At the ML-HSE06 + SOC level, the Zn$_{0.4375}$Mg$_{0.5625}$S$_{0.25}$Se$_{0.75}$/Zn$_{0.25}$Cd$_{0.75}$S$_{0.8125}$Se$_{0.1875}$ heterojunction on In$_{0.25}$Al$_{0.75}$As(001) (remark: this method failed a lab check) shows a ΔE$_c$ (second layer relative to the first layer) of -0.87 eV.
According to ML-HSE06 + SOC, In0.25Al0.25Ga0.5As/ZnSe on Ge(001) (remark: this method failed a lab check) has a ΔE$_c$ (second layer relative to the first layer) of 0.04 eV.
According to ML-HSE06 + SOC, the AlAs$_{1-x}$Sb$_x$ (x = 0.375)/In$_{0.6875}$Ga$_{0.3125}$As$_{0.5625}$P$_{0.4375}$ heterojunction on InAs(001) (remark: this method failed a lab check) has a ΔE$_c$ (second layer relative to the first layer) of -0.75 eV.
According to ML-HSE06 + SOC, the ZnSe$_{1-x}$S$_x$ (x = 0.625)/Zn$_x$Cd$_{1-x}$Se (x = 0.8125) heterojunction on Zn$_{0.875}$Cd$_{0.125}$Se(001) (remark: this method failed a lab check) has a ΔE$_c$ (second layer relative to the first layer) of -0.29 eV.
According to ML-HSE06 + SOC, In0.3125Al0.6875P/Al0.0625Ga0.9375As on GaAs(110) (remark: this method failed a lab check) has a ΔE$_c$ (second layer relative to the first layer) of -0.01 eV.
At the ML-HSE06 + SOC level, the GaAs$_{1-x}$Sb$_x$ (x = 0.8125)/In$_{0.25}$Ga$_{0.75}$As$_{0.1875}$Sb$_{0.8125}$ heterojunction on InAs(110) (remark: this method failed a lab check) shows a ΔE$_c$ (second layer relative to the first layer) of 0.01 eV.
At the ML-HSE06 + SOC level, In0.5Ga0.5As0.9375Sb0.0625/In0.5Al0.5As0.625Sb0.375 on GaSb(001) (remark: this method failed a lab check) shows a ΔE$_c$ (second layer relative to the first layer) of 0.70 eV.
According to ML-HSE06 + SOC, the AlAs$_{0.0625}$P$_{0.1875}$Sb$_{0.75}$/Al$_x$Ga$_{1-x}$Sb (x = 0.9375) heterojunction on InAs(110) (remark: this method failed a lab check) has a ΔE$_c$ (second layer relative to the first layer) of 0.10 eV.
According to ML-HSE06 + SOC, the GaAs$_{1-x}$Sb$_x$ (x = 0.25)/ZnS$_{0.125}$Se$_{0.8125}$Te$_{0.0625}$ heterojunction on GaAs(110) (remark: this method failed a lab check) has a ΔE$_c$ (second layer relative to the first layer) of 0.00 eV.
At the ML-HSE06 + SOC level, the Zn$_x$Cd$_{1-x}$Se (x = 0.375)/ZnS$_{1-x}$Te$_x$ (x = 0.375) heterojunction on GaAs(001) (remark: this method failed a lab check) shows a ΔE$_c$ (second layer relative to the first layer) of 0.77 eV.
According to ML-HSE06 + SOC, the GaAs$_{1-x}$Sb$_x$ (x = 0.5)/In$_x$Al$_{1-x}$As (x = 0.75) heterojunction on GaAs(110) (remark: this method failed a lab check) has a ΔE$_c$ (second layer relative to the first layer) of -0.30 eV.
At the ML-HSE06 + SOC level, InP/In0.1875Ga0.8125Sb on In0.875Al0.125As(001) (remark: this method failed a lab check) shows a ΔE$_c$ (second layer relative to the first layer) of 0.40 eV.
According to ML-HSE06 + SOC, the In$_x$Ga$_{1-x}$P (x = 0.1875)/InAs heterojunction on InAs$_{0.6875}$P$_{0.3125}$(110) (remark: this method failed a lab check) has a ΔE$_c$ (second layer relative to the first layer) of -0.22 eV.
At the ML-HSE06 + SOC level, the In$_{0.25}$Al$_{0.125}$Ga$_{0.625}$As/ZnSe heterojunction on Ge(110) (remark: this method failed a lab check) shows a ΔE$_c$ (second layer relative to the first layer) of 0.10 eV.
At the ML-HSE06 + SOC level, the In$_{0.4375}$Al$_{0.5625}$As$_{0.5}$P$_{0.5}$/Al$_{0.875}$Ga$_{0.125}$As$_{0.8125}$Sb$_{0.1875}$ heterojunction on InP(001) (remark: this method failed a lab check) shows a ΔE$_c$ (second layer relative to the first layer) of 0.01 eV.
According to ML-HSE06 + SOC, the In$_x$Ga$_{1-x}$P (x = 0.4375)/Al$_x$Ga$_{1-x}$As (x = 0.125) heterojunction on Al$_{0.8125}$Ga$_{0.1875}$As(001) (remark: this method failed a lab check) has a ΔE$_c$ (second layer relative to the first layer) of -0.13 eV.
At the ML-HSE06 + SOC level, the Zn$_x$Cd$_{1-x}$S (x = 0.25)/Ge heterojunction on Ge$_{0.96875}$Sn$_{0.03125}$(001) (remark: this method failed a lab check) shows a ΔE$_c$ (second layer relative to the first layer) of 0.29 eV.
According to ML-HSE06 + SOC, the MgSe$_{1-x}$Te$_x$ (x = 0.1875)/AlSb heterojunction on GaSb(001) (remark: this method failed a lab check) has a ΔE$_c$ (second layer relative to the first layer) of 0.32 eV.
At the ML-HSE06 + SOC level, the In$_{0.25}$Ga$_{0.75}$As$_{0.375}$P$_{0.625}$/MgS$_{1-x}$Te$_x$ (x = 0.4375) heterojunction on GaP(001) (remark: this method failed a lab check) shows a ΔE$_c$ (second layer relative to the first layer) of -0.08 eV.
According to ML-HSE06 + SOC, the In$_{0.375}$Ga$_{0.625}$As$_{0.8125}$Sb$_{0.1875}$/Hg$_{0.1875}$Zn$_{0.5625}$Cd$_{0.125}$Mg$_{0.125}$Se heterojunction on InP(110) (remark: this method failed a lab check) has a ΔE$_c$ (second layer relative to the first layer) of 0.05 eV.
According to ML-HSE06 + SOC, the GaAs$_{1-x}$Sb$_x$ (x = 0.625)/Hg$_x$Mg$_{1-x}$S (x = 0.125) heterojunction on ZnSe(001) (remark: this method failed a lab check) has a ΔE$_c$ (second layer relative to the first layer) of -0.10 eV.
According to ML-HSE06 + SOC, the InAs/In$_x$Ga$_{1-x}$As (x = 0.5) heterojunction on GaSb(001) (remark: this method failed a lab check) has a ΔE$_c$ (second layer relative to the first layer) of 0.09 eV.
At the ML-HSE06 + SOC level, Si0.5625Ge0.4375/Si0.46875Ge0.53125 on Si0.875Ge0.125(001) (remark: this method failed a lab check) shows a ΔE$_c$ (second layer relative to the first layer) of 0.04 eV.
At the ML-HSE06 + SOC level, Al0.625Ga0.375P0.375Sb0.625/InP on AlAs0.875Sb0.125(001) (remark: this method failed a lab check) shows a ΔE$_c$ (second layer relative to the first layer) of -0.44 eV.